Surrogate-model predictions

Formula, Space group, Case, Functional, Remark, +2/0 transition level relative to the CBM (downward) [eV]
wurtzite ZnO, P63mc, C replacing an O atom paired with a vacant Zn site, ML-predicted HSE06, shallow levels aren't counted, 0.97